Tl8GeAs3Te4 in P3 | ML-r2SCAN+rVV10 | sunlight absorbed by an opaque piece: 51.7 %
MnNi2Pd in I-4m2 | ML-r2SCAN meta-GGA | sunlight absorbed by an opaque piece: 36.0 %
Tb3Ca2Ge3 in Cmcm | ML-r2SCAN meta-GGA | sunlight absorbed by an opaque piece: 54.1 %
HfPt4Al3 in P-3m1 | ML-r2SCAN meta-GGA | sunlight absorbed by an opaque piece: 45.2 %
Sn6Ag2Ga in P42/mnm | ML-r2SCAN meta-GGA | sunlight absorbed by an opaque piece: 19.0 %
YbRhCu in P-6m2 | ML-r2SCAN meta-GGA | sunlight absorbed by an opaque piece: 40.6 %
Sr8La12Al15In5 in P4/mmm | ML-r2SCAN meta-GGA | sunlight absorbed by an opaque piece: 42.3 %
Sr2Pd2Au15 in R-3m | ML-r2SCAN meta-GGA | sunlight absorbed by an opaque piece: 34.4 %
SrScB in P-62m | ML-r2SCAN meta-GGA | sunlight absorbed by an opaque piece: 50.4 %
Ba3Sr2Bi4 in C2/m | ML-r2SCAN+rVV10 | sunlight absorbed by an opaque piece: 65.5 %
La2Sn5Rh in Cmcm | ML-r2SCAN meta-GGA | sunlight absorbed by an opaque piece: 39.5 %
CeNi3B2 in P6/mmm | ML-r2SCAN meta-GGA | sunlight absorbed by an opaque piece: 41.6 %
SrScNiN4 in R-3 | ML-r2SCAN+U | sunlight absorbed by an opaque piece: 62.0 %
PdPtMg in Cmmm | ML-r2SCAN meta-GGA | sunlight absorbed by an opaque piece: 33.7 %
AuRhSe4 in P2/m | ML-r2SCAN meta-GGA | sunlight absorbed by an opaque piece: 51.9 %
Al3Ir13Pt15Rh2 in P4/mmm | ML-r2SCAN meta-GGA | sunlight absorbed by an opaque piece: 23.8 %